Estimates, from a fitted model

Columns: ML-estimated elastic constant c44 [GPa]; ML-estimated Debye temperature [K]; ML-estimated formation energy [eV/atom]; ML-estimated shear modulus [GPa]; ML-estimated bulk modulus [GPa]
indium(III) chloride (InCl3) | 6.5 166 -1.40 7.8 13
cubic Co6PbY12 (space group #204) | 21.7 232 -0.27 24.0 56
SnHg6Te4Cl6 | 11.1 128 -0.58 10.2 24
EuTa0.3Ti0.7O3 | 90 473 -3.42 85 170
Ba7Br2F12 | 25.1 262 -4.00 24.4 54
FeNiO | 48.9 384 -0.92 47.8 150
MnSn2O6 | 103 565 -1.90 102 210
hydrogen selenide (H2Se) | 4.38 166 -0.06 4.39 7.9
hexagonal Cs3Eu2I9 (space group #194) | 4.49 94.9 -1.63 5.2 11
KRb2SmHfF10 | 16.2 259 -3.79 18.7 39
Hf0.2Ti0.8 | 44.9 304 -0.02 44.0 100
Pt0.91Ir0.09 | 86 235 0.06 69 280
Gd0.352Zr6.32Al0.8Cr0.528 | 40.4 271 -0.16 40.3 90